Estimates for ideal, clean interfaces

estimated r2SCAN+rVV10 run on P-6m2 TaN(10-11) on R-3m B6As(01-12) (remark: this method failed a lab check: work of separation) finished: ideal work of separation (W_sep) = 3.4 J/m²
estimated r2SCAN+rVV10 run on tetragonal K2HgO2(001)/hexagonal ZnO(11-20) finished: ideal work of separation (W_sep) = 0.9 J/m²
estimated r2SCAN+rVV10 run on full-Heusler Co2MnGe(110)/cubic Mg2Si(110) (remark: this method failed a lab check: work of separation) finished: ideal work of separation (W_sep) = 2.4 J/m²
estimated r2SCAN+rVV10 run on trigonal AgScSe2(10-12)/monoclinic Al2Ge2O7(11-1) finished: ideal work of separation (W_sep) = 0.7 J/m²
estimated r2SCAN+rVV10 run on tetragonal ZnF2(101)/tetragonal La2Pd2O5(110) finished: ideal work of separation (W_sep) = 1.6 J/m²
estimated r2SCAN+rVV10 run on orthorhombic perovskite NdRhO3(100)/orthorhombic GdAlO3(001) finished: ideal work of separation (W_sep) = 3.3 J/m²
estimated r2SCAN+rVV10 run on Pm-3m TiRu(100) on Fmmm Cs2P3(001) (remark: this method failed a lab check: work of separation) finished: ideal work of separation (W_sep) = 0.6 J/m²
estimated r2SCAN+rVV10 run on body-centered cubic Nb(110)/rutile-type CoF2(100) (remark: this method failed a lab check: work of separation) finished: ideal work of separation (W_sep) = 2.6 J/m²
estimated r2SCAN+rVV10 run on Cd(0001) on CaO(001) (rock salt structure) (remark: this method failed a lab check: a work of adhesion's change between two substrates) finished: separation work = 0.6 J/m²
estimated r2SCAN+rVV10 run on hexagonal TaB2(10-12)/tetragonal TaMoN(001) finished: ideal work of separation (W_sep) = 3.1 J/m²
estimated r2SCAN+rVV10 run on W(110) bonded to Na2O(110) (remark: this method failed a lab check: a work of adhesion's change between two substrates) finished: separation work = 1.6 J/m²
estimated r2SCAN+rVV10 run on Pm-3m HfRu(111) on R-3m NaLuS2(10-14) (remark: this method failed a lab check: work of separation) finished: ideal work of separation (W_sep) = 1.8 J/m²